Learned estimates of DFT results for materials that may not exist.

[ML-r2SCAN] Cu2Ge (P-62m), neutral Ge vacancy, Ge-rich: E_f = -0.25 eV
[ML-r²SCAN+U] BiCoIrO6 (P42nm), neutral O vacancy, O-rich: E_f = 1.60 eV
[ML-r2SCAN] Sn2NdLiO6 (Pmc2_1), V_O^{×} center, oxygen-rich environment: E_f = 4.44 eV
[ML-r2SCAN] NiWP8 (P-31c), V_W^{×} center, tungsten-rich environment: E_f = 2.67 eV
[ML-r2SCAN] TiZrPb2S6 (P2_1), V_Zr^{×} center, zirconium-rich environment: E_f = 7.21 eV
[ML-r2SCAN] B4SiO8 (C2/m), V_B^{×} center, boron-rich environment: E_f = 9.46 eV
[ML-r²SCAN+rVV10] Ba4PtSe3 (I4/mmm), neutral Se vacancy, Se-rich: E_f = 4.85 eV
[ML-r2SCAN] Os8Ag8O27 (P1), V_O^{×} center, oxygen-rich environment: E_f = 1.18 eV
[ML-r²SCAN+U] W2CaLi2O8 (P-1), V_O^{×} center, oxygen-rich environment: E_f = 5.27 eV
[ML-r2SCAN] Ir3CoOs6 (P2_1/m), V_Co^{×} center, cobalt-rich environment: E_f = 2.19 eV
[ML-r2SCAN] Ir3NpRb2O12 (R-3m), V_O^{×} center, oxygen-rich environment: E_f = 1.00 eV
[ML-r2SCAN] Ta6YSe8 (P6_3mc), V_Se^{×} center, selenium-rich environment: E_f = 3.57 eV
[ML-r2SCAN] Sr2CoSi2Ir3Os (P-4m2), V_Sr^{×} center, strontium-rich environment: E_f = 3.48 eV
[ML-r2SCAN] Ag3Pd2La (P6/mmm), V_Pd^{×} center, palladium-rich environment: E_f = 1.23 eV
[ML-r²SCAN+U] RuNiDy2O6 double perovskite, V_Ni^{×} center, nickel-rich environment: E_f = 2.12 eV
[ML-r2SCAN] AcOCl (P4/nmm), V_O^{×} center, oxygen-rich environment: E_f = 7.02 eV